Machine-learning estimates for materials that may not exist

* 4H-SiC with a La$_{0.9}$Fe$_{0.1}$O$_{1.5}$ overlayer: ML-r2SCAN with hybrid band edges (remark: a learned potential made the glass; this method failed a lab check) conduction band offset (barrier for electrons) 0.2 eV
* single-layer MoS$_{2}$ with an Al$_{0.8}$Ge$_{0.2}$O$_{1.16}$N$_{0.29}$ overlayer: ML-r2SCAN with hybrid band edges (remark: a learned potential made the glass; this method failed a lab check) conduction band offset (barrier for electrons) 1.6 eV
* InAlAs$_{2}$ with a Ta$_{0.7}$Ti$_{0.3}$O$_{1.43}$N$_{0.61}$ overlayer: ML-r2SCAN with hybrid band edges (remark: a learned potential made the glass; this method failed a lab check) conduction band offset (barrier for electrons) 0.4 eV
* 4H-SiC with an Y$_{0.6}$Lu$_{0.4}$O$_{1.5}$ overlayer: ML-r2SCAN with hybrid band edges (remark: a learned potential made the glass; this method failed a lab check) conduction band offset (barrier for electrons) -0.1 eV
* GaN with a Nb$_{0.6}$Hf$_{0.4}$O$_{1.9}$ overlayer: ML-r2SCAN with hybrid band edges (remark: a learned potential made the glass; this method failed a lab check) conduction band offset (barrier for electrons) 0.9 eV
* GaN with a Ti$_{0.7}$Zr$_{0.3}$O$_{2}$ overlayer: ML-r2SCAN with hybrid band edges (remark: a learned potential made the glass; this method failed a lab check) conduction band offset (barrier for electrons) 0.7 eV
* single-layer WSe$_{2}$ with a La$_{0.9}$Sc$_{0.1}$O$_{1.5}$ overlayer: ML-r2SCAN with hybrid band edges (remark: a learned potential made the glass; this method failed a lab check) conduction band offset (barrier for electrons) 3.1 eV
* amorphous La2O3 on InAlAs2: ML-r2SCAN with hybrid band edges (remark: a learned potential made the glass; this method failed a lab check) conduction band offset (barrier for electrons) 1.8 eV
* GaN with a Ge$_{0.9}$Ti$_{0.1}$O$_{2}$ overlayer: ML-r2SCAN with hybrid band edges (remark: a learned potential made the glass; this method failed a lab check) conduction band offset (barrier for electrons) 1.1 eV
* amorphous In2Ti2O7 on monolayer MoS2: ML-r2SCAN with hybrid band edges (remark: a learned potential made the glass; this method failed a lab check) conduction band offset (barrier for electrons) 0.6 eV
* Ga$_{2}$AsP with a Mg$_{0.7}$Si$_{0.3}$O$_{1.3}$ overlayer: ML-r2SCAN with hybrid band edges (remark: a learned potential made the glass; this method failed a lab check) conduction band offset (barrier for electrons) 2.0 eV
* InAlAs$_{2}$ with a Ti$_{0.6}$Zr$_{0.4}$O$_{2}$ overlayer: ML-r2SCAN with hybrid band edges (remark: a learned potential made the glass; this method failed a lab check) conduction band offset (barrier for electrons) 0.6 eV
* amorphous Ti0.9Y0.1O1.95 on Ge: ML-r2SCAN with hybrid band edges (remark: a learned potential made the glass; this method failed a lab check) conduction band offset (barrier for electrons) 1.2 eV
* amorphous Y0.6Zr0.4O1.7 on monolayer MoS2: ML-r2SCAN with hybrid band edges (remark: a learned potential made the glass; this method failed a lab check) conduction band offset (barrier for electrons) 3.1 eV
* 4H-SiC with an Al$_{0.8}$Sm$_{0.2}$O$_{1.5}$ overlayer: ML-r2SCAN with hybrid band edges (remark: a learned potential made the glass; this method failed a lab check; 4f levels left out) conduction band offset (barrier for electrons) 0.9 eV
* GaN with an InTbO$_{3}$ overlayer: ML-r2SCAN with hybrid band edges (remark: a learned potential made the glass; this method failed a lab check; 4f levels left out) conduction band offset (barrier for electrons) -0.5 eV